{"compound": "tetragonal ZnF2 (100)/cubic Cr3Si (100)", "method": "ML-r²SCAN+rVV10", "remark": "this method failed a lab check", "work of separation [J/m²]": 2.0}
{"compound": "cubic Ta (100)/hexagonal MgTe (10-10)", "method": "ML-r²SCAN+rVV10", "remark": "this method failed a lab check", "work of separation [J/m²]": 1.5}